Estimates from a network trained on simulations (not simulated directly):

[ML-DFT (r2SCAN)] InGaO2F2 (space group Pmn21): electronic permittivity by r2SCAN = 3.35
[ML-r2SCANh] GaCuSiAg3SeO9 (space group Fd-3): electronic permittivity = 5.09
[ML-DFT (r2SCAN)] niobium pentoxide (Nb2O5) (space group Pmmn): electronic permittivity = 4.85
[ML-r2SCAN and r2SCAN+rVV10] Ag2BaSe2 (space group C2/m): electronic permittivity = 7.27
[ML-hybrid DFT (HSE06)] BeSeO4 (space group Cmcm): electronic permittivity = 2.80
[ML-DFT (r2SCAN)] V2TiYF7 (space group Fmmm): electronic permittivity = 3.22
[ML-DFT (r2SCAN)] lithium cyanate (LiOCN) (space group Cm): electronic permittivity by r2SCAN = 2.31
[ML-DFT (r2SCAN)] lanthanum dysprosium oxide (LaDyO3) (space group Pnma): electronic permittivity by r2SCAN = 4.29
[ML-r2SCAN+U and HSE06] MnCo5MgO12 (space group P1): electronic permittivity = 6.32
[ML-r2SCANh] NiAg2GeSbRhS5 (space group P-1): electronic permittivity = 11.9
[ML-DFT (r2SCAN)] Bi2Ba2O5 (space group P21/m): electronic permittivity = 4.23
[ML-DFT (r2SCAN)] HfLuO3Br (space group P21/m): electronic permittivity = 3.94
[ML-hybrid DFT (HSE06)] GaAgTeS (space group I212121): electronic permittivity = 7.24
[ML-r2SCAN+U and HSE06] Bi2GeO5 (space group C2/c): electronic permittivity = 4.54
[ML-hybrid DFT (HSE06)] CaYO3 (space group Pbcm): electronic permittivity = 3.51
[ML-PBE0] Pt2Dy2O7 pyrochlore: electronic permittivity = 5.61
[ML-DFT (r2SCAN)] Si7GeC8 (space group P42/nnm): electronic permittivity = 6.75
[ML-r2SCAN+U and HSE06] Co2VO7P (space group Cm): electronic permittivity = 3.95
[ML-hybrid DFT (HSE06)] La3RhO6 (space group R-3): electronic permittivity = 4.36
[ML-hybrid DFT (HSE06)] Ta2OF3 (space group Amm2): electronic permittivity = 5.58
[ML-hybrid DFT (HSE06)] Al3Ba5BO10F2 (space group C2/c): electronic permittivity = 2.90
[ML-hybrid DFT (HSE06)] MgScCsS3 (space group Cmcm): electronic permittivity = 4.35
[ML-DFT (r2SCAN)] PtBa4O6 (space group Pmn21): electronic permittivity = 4.50
[ML-hybrid DFT (HSE06)] InPSe2S2 (space group C2/m): electronic permittivity = 5.90
[ML-DFT (r2SCAN)] Mo2InKO8 (space group C2/c): electronic permittivity by r2SCAN = 3.66
[ML-hybrid DFT (HSE06)] Zn2CdMgAs4 (space group P21): electronic permittivity = 13.9
[ML-DFT (r2SCAN)] GaSmO3 (space group R-3c): electronic permittivity = 4.40
[ML-DFT (r2SCAN)] Mn5Se4S (space group I-4): electronic permittivity by r2SCAN = 5.88
[ML-DFT (r2SCAN)] HoNd2PrSe6 (space group R3m): electronic permittivity = 7.20
[ML-hybrid DFT (HSE06)] Nb4Na2O11 (space group R-3c): electronic permittivity = 4.91
[ML-hybrid DFT (HSE06)] BaTeO3F2 (space group Ama2): electronic permittivity = 2.73
[ML-hybrid DFT (HSE06)] FeTlS2 (space group C2/m): electronic permittivity = 6.96